Properties predicted by machine learning for real and hypothetical materials (not simulated directly):

We ran ML-r²SCAN on Ba3Ge6Te2RhSe9 (P-1, no. 2) and found that its static ε_r is 17.9.
When Ca2MgS3 (Pnma) is calculated with ML-r²SCAN and r²SCAN+rVV10, the static ε_r is 11.7.
When CuB3P2O2 (P-4m2, no. 115) is calculated with ML-HSE, the static ε_r is 8.5.
When CsRbPtTe2 (Imm2, no. 44) is calculated with ML-r²SCAN, the static ε_r is 9.4.